* triclinic Pb48Ga4Zn4Y3K10 (space group P-1, no. 2): ML-r²SCAN bulk modulus B 28.2 GPa
* β-Al0.75Ga1.25O3/β-AlGaO3 interface, strained to β-Al1.25In0.25Ga0.5O3 (001): an ML model of a dielectric-dependent hybrid + spin-orbit coupling (remark: this method failed a lab check) VBM of β-Al0.75Ga1.25O3 relative to β-AlGaO3 0.06 eV
* amorphous Hf81Ge10Mo9 oxide: ML-r2SCAN+rVV10 (remark: a learned potential made the glass) Young's modulus of elasticity 129 GPa
* a-Ag79Nb8Te13: ML-r2SCAN+rVV10 (remark: a learned potential made the glass) energy of formation from the elements 0.08 eV per atom
* tetragonal SrNi (space group P4/mmm, no. 123), neutral vacant Ni site, Ni-rich: ML-r²SCAN defect formation energy 0.24 eV
* GeWO4 (space group P21/c), (11-1) surface: ML-r²SCAN IP 5.95 eV
* Ti2Nb5 (space group C2/m): ML-r²SCAN bare plasma frequency ωpl 4.77 eV
* Ba5Ca2Sn2WN4O5 (space group P-1): ML-r2SCAN+rVV10 directionally averaged lattice thermal conductivity κl at room temperature for a monoisotopic composition (Peierls–Boltzmann equation, r2SCAN) 1.69 W m-1 K-1
* CrMg3 (space group Pm-3m): ML-r²SCAN G-modulus 31.6 GPa
* ML HfSe2 on an Y(10-10) electrode: ML-r2SCAN+rVV10 rigid work of separation 2.08 J/m²
* orthorhombic Al4GeN2 (space group Imma, no. 74): ML-r²SCAN room-temperature resistivity 23.1 μΩ·cm
* CaCdTe2 (space group Pmmn): ML-r2SCAN+rVV10 hole effective mass 0.57 mₑ
* BaSb2(PO4)4 (space group R-3): ML-r2SCAN+rVV10 electron band mass 0.85 mₑ
* orthorhombic Ni2MnO4 (1 1 0) (space group Imma, no. 74): ML-r2SCAN+U IP 5.56 eV
* amorphous N52Si33C15 at 2.818 g/cm³: ML-r2SCAN+rVV10 (remark: a learned potential made the glass) energy of formation from the elements -0.78 eV per atom
* hexagonal GaZn3 (space group P-6m2, no. 187): ML-r²SCAN room-temperature resistivity 8.6 μΩ·cm